ML estimates (not calculations).

Task: estimate the ML-r2SCAN meta-GGA result for In2Ca2O5 [C2/m] (remark: without LO-TO splitting).
Answer: highest Γ-point phonon frequency 587 cm-1

Q: What does ML-r2SCAN meta-GGA give for Ca3Ru on amorphous ZrO2 (remark: a learned potential made the glass; this method failed a lab check)?
A: The effective metal work function is 3.6 eV.

Q: What does ML-r²SCAN+rVV10 give for CuC10N2H6I4Au2 [P-1]?
A: The predicted E_g is 0.9 eV.

Task: estimate the ML-r²SCAN+rVV10 result for amorphous zinc tin zirconium indium oxide (Zn0.48Sn0.42Zr0.07In0.03O1.505) (remark: a learned potential made the glass).
Answer: Young's modulus (Y) 116 GPa

Task: estimate the ML-r2SCAN meta-GGA result for a (331)-oriented surface of IrMn2V [Fm-3m].
Answer: E_surf 2.4 J m-2

Task: estimate the ML-r²SCAN+U result for Mg3Ni2Bi10Mo3O28 [P1].
Answer: average electron effective mass 4 m₀

Q: What does ML-r2SCAN meta-GGA give for Na2ZrN6H12 [R-3c]?
A: The predicted E_g is 3.5 eV.

Task: estimate the ML-DFT (PBEsol) result for Na2IrAs [Cmcm].
Answer: K_0 49 GPa

Q: What does ML-r²SCAN+rVV10 give for amorphous Zr-doped SiO2 (4 cation % Zr) (remark: a learned potential made the glass)?
A: The Young's modulus (Y) is 67 GPa.

Task: estimate the ML-r2SCAN meta-GGA result for amorphous Ba62Co13Nb13Mo12 (remark: a learned potential made the glass).
Answer: ΔE_f 0.1 eV per atom

Task: estimate the ML model of a dielectric-dependent hybrid + SOC result for KNbO3/BiIn0.25Sc0.75O3 grown on SrTiO3(001) (remark: this method failed a lab check).
Answer: valence band offset (KNbO3 relative to BiSc0.75In0.25O3) -1.0 eV

Task: estimate the ML-r2SCAN meta-GGA result for a (001)-oriented surface of IrCoCeGe2 [P4/nmm].
Answer: electron work function 3.0 eV

Q: What does an ML model of a dielectric-dependent hybrid + SOC give for β-Al0.5In0.25Ga1.25O3/β-Ga0.5Al1.5O3 grown on β-AlGaO3(−201) (remark: this method failed a lab check)?
A: The conduction band offset (β-Al1.5Ga0.5O3 relative to β-Al0.5In0.25Ga1.25O3) is 1.0 eV.

Task: estimate the ML-HSE06 hybrid DFT result for Mg45Cd3N32 [R3].
Answer: predicted E_g 2.1 eV

Task: estimate the ML-r2SCAN meta-GGA result for Ni2TiHfLi8O12 [C2].
Answer: shear modulus of elasticity 78 GPa

Task: estimate the ML-r2SCAN meta-GGA result for a (211)-oriented surface of Pu3NaK4O12 [Im-3m].
Answer: ionization energy 4.5 eV

Q: What does ML-r²SCAN+U give for Ni3CaCs4F12 [R-3m] (remark: without LO-TO splitting)?
A: The highest Γ-point phonon frequency is 490 cm-1.

Q: What does ML-r2SCAN meta-GGA give for Be in Al at 550 K?
A: The ΔG_seg (bulk → GB) is -0.4 eV.

Q: What does ML-r²SCAN+rVV10 give for a (100)-oriented surface of La2TeS5 [P2_1/m]?
A: The ionization energy is 5.6 eV.

Q: What does ML-HSE06 hybrid DFT give for a F substitutional on S in In2Ag2Se3S [C2] (remark: further charges may be stable)?
A: The (0/−) thermodynamic transition level above the valence band edge is 1.2 eV.

Task: estimate the ML-r2SCAN meta-GGA result for HgRb2Ge2F11 [Imma].
Answer: m_h* 11 m₀

Q: What does ML-r2SCAN meta-GGA give for a (201)-oriented surface of Cr3In2O12 [P-42_1m]?
A: The ionization energy is 7.9 eV.

Q: What does an ML model of the study of adsorption in HSE06+D4 (starting from r²SCAN's structures) give for a (100)-oriented surface of Cs2MnGe5Te8 [I4/mmm]?
A: The N adsorption energy (HSE06+D4) is 1.6 eV.

Q: What does ML-HSE06 hybrid DFT give for Sc vacancy in Sc3(TeO6)(BO3) [P63] (remark: further charges may be stable)?
A: The (+/0) thermodynamic transition level above the valence band edge is 1.4 eV.

Task: estimate the ML-r²SCAN+rVV10 result for the Be (0001) (P6_3/mmc)/ScSe (100) (Fm-3m) interface (remark: this method failed a lab check).
Answer: work of separation W_sep 1.5 J m-2

Task: estimate the ML-r²SCAN on a learned potential's paths result for interstitial Ti diffusion in Ti3Y2Ge3 [Pm-3m] (path: the easiest).
Answer: E_m 0.6 eV

Q: What does ML-r²SCAN+rVV10 give for the LaCuO2 (01-12) (R-3m)/MgTe2 (110) (Pa-3) interface (remark: this method failed a lab check)?
A: The work of separation W_sep is 0.8 J m-2.

Task: estimate the ML-r²SCAN+rVV10 result for Zn3Mn2Sb4 [P4/mmm].
Answer: E_form 0.0 eV per atom

Task: estimate the ML-r2SCAN meta-GGA result for NbTeMo12S16 [R-3].
Answer: E_form -0.8 eV per atom

Q: What does ML-HSE06 hybrid DFT give for an I substitutional on O in strontium tungstate (SrWO4) [P4/nbm] (remark: further charges may be stable)?
A: The (+/0) thermodynamic transition level above the valence band edge is 3.6 eV.

Task: estimate the ML-r²SCAN+rVV10 result for the CuBr(OH) bilayer (remark: this method failed a lab check).
Answer: ideal work of separation 0.39 J m-2

Task: estimate the ML-r²SCAN+rVV10 result for the BiOI bilayer (remark: this method failed a lab check).
Answer: ideal work of separation 0.27 J m-2